These calculated values have been blurred a little, so none is exact

Q: What does approximate HSE06 give for the 1NN complex of an extra Mn atom between lattice sites with the B_Si substitutional defect in diamond cubic Si?
A: The binding energy, neutral complex from neutral partners is 1.43 eV.

Q: What does approximate HSE06 give for a complex of Al on the Si site and an As_Si substitution in α-quartz SiO2 (P3221)?
A: The binding energy (positive if they attract) (between neutral defects) is 4.24 eV.

Q: What does approximate r2SCAN give for substitutional La on the Ti sublattice diffusing with a Ti vacancy in charge state -5 in TiO2 (P42/mnm) (rutile) (remark: The guest and the vacancy have formal charges of one sign, so they may repel, and be kept together only by the definition)?
A: The migration enthalpy (in all three dimensions) is 2.14 eV.

Q: What does approximate HSE06 give for interstitial H beside N substituting for O in polar orthorhombic HfO2?
A: The +4/+2 level relative to the VBM is 1.33 eV.

Task: estimate the approximate HSE06 result for one Al atom in place of a host Zr atom as a nearest neighbour of the Ta_Hf substitutional defect in Hf0.5Zr0.5O2 in hafnia's polar orthorhombic form, with Hf and Zr in alternate (001) planes.
Answer: energy of the +1/0 transition above the valence band top 0.53 eV

Task: estimate the approximate r2SCAN result for the 0 state of Ca-site Si with an adjacent Ca vacancy in CaF2 (fluorite-type).
Answer: migration enthalpy (in all three dimensions) 2.3 eV

Task: estimate the approximate r2SCAN result for the B_Ge-V_Ge pair [-2] in germanium (unpaired electrons: 1) (remark: The search reached its limit of time before it had tried every likely hop, so a lower path is likelier than usual; At the lowest form or the saddle a carrier is only weakly bound, and spreads over much of the supercell).
Answer: rate-limiting migration barrier (in all three dimensions) 1.96 eV

Q: What does approximate HSE06 give for the nearest-neighbour configuration of the Cl-on-O substitution and Hf at a site normally held by Al in α-Al2O3 (R-3c) (remark: the host may rearrange around Cl_O–Hf_Al(-2); the host may rearrange around Cl_O–Hf_Al(-3); some electrons of Cl_O–Hf_Al(-3) may be the host's own; a lower state of Cl_O–Hf_Al(-3) may be missing)?
A: The transition level above valence band (-2/-3) is 8.27 eV.

Q: What does approximate HSE06 give for Si on Ga's site next to interstitial H in InGaZnO4 (P2/m) (an ordered alloy)?
A: The fixed-charge binding energy for Si_Ga(+1) + H_i(+1) → Si_Ga–H_i(+2) is -0.21 eV.

Task: estimate the approximate HSE06 result for Na at a site normally held by Cu and one Mg atom in place of a host Cu atom on neighbouring sites in cuprite Cu2O (remark: the host may rearrange around Mg_Cu–Na_Cu(-1); the host may rearrange around Mg_Cu(-1)).
Answer: binding energy at E_F = the conduction band's bottom 0.54 eV

Q: What does approximate HSE06 give for C on N's site next to a vacancy of B in bulk hexagonal BN (remark: C_N–v_B(-3) may not be converged; C_N–v_B can rearrange into a lower defect; v_B can rearrange into a lower defect)?
A: The binding energy (positive if they attract) (C_N(-1) + v_B(-2) → C_N–v_B(-3)) is -1.24 eV.

Q: What does approximate HSE06 give for an O_C substitution next to oxygen in place of one carbon atom in 4H-SiC (remark: O_C–O_C(+4) may not be converged)?
A: The Fermi-level-dependent binding energy at the valence band's top is -1.59 eV.